RbLaS2(10-14) (R-3m) on a SnO2(100) (P4_2/mnm) substrate by ML-r2SCAN+rVV10 with HSE06 band edges => valence offset (film less substrate) 2.18 eV
CaCrO4(101) (I4_1/amd) on a Bi2Sn2O7(110) (Fd-3m) substrate by ML-r2SCAN+rVV10 with HSE06 band edges => valence offset (film less substrate) -0.92 eV
BaZrO3(110) (Pm-3m) on an InAs(100) (F-43m) substrate, fit 2 by ML-r2SCAN+rVV10 with HSE06 band edges => valence offset (film less substrate) -3.06 eV
KMgF3(110) (Pm-3m) on a CdS(110) (F-43m) substrate by ML-r2SCAN+rVV10 with HSE06 band edges => valence offset (film less substrate) -4.20 eV
Si3N4(10-10) (P31c) on a ZrSe2(0001) (P-3m1) substrate by ML-r2SCAN+rVV10 with HSE06 band edges => valence offset (film less substrate) -0.64 eV
MgAl2O4(100) (Fd-3m) on a BaSrTi2O6(110) (I4mm) [perovskite (100)] substrate by ML-r2SCAN+rVV10 with HSE06 band edges => valence offset (film less substrate) -1.35 eV
Ca2AsI(0001) (R-3m) on a TlF(100) (Pbcm) substrate by ML-r2SCAN+rVV10 with HSE06 band edges => valence offset (film less substrate) 0.83 eV
AgAlS2(101) (I-42d) on a MgSb2O6(101) (P4_2/mnm) substrate by ML-r2SCAN+rVV10 with HSE06 band edges => valence offset (film less substrate) 2.32 eV
LiCl(100) (Fm-3m) on a Bi2GeTe4(0001) (R-3m) substrate by ML-r2SCAN+rVV10 with HSE06 band edges => valence offset (film less substrate) -2.82 eV
CdCN2(01-12) (R-3m) on a CuGaO2(01-12) (R-3m) substrate by ML-r2SCAN+rVV10 with HSE06 band edges => valence offset (film less substrate) -0.57 eV
ScF3(110) (Pm-3m) on a Ba3GeO(010) (Pnma) substrate by ML-r2SCAN+rVV10 with HSE06 band edges => valence offset (film less substrate) -6.93 eV
CdS(100) (F-43m) on a ScNiSb(110) (F-43m) substrate by ML-r2SCAN+rVV10 with HSE06 band edges => valence offset (film less substrate) -1.85 eV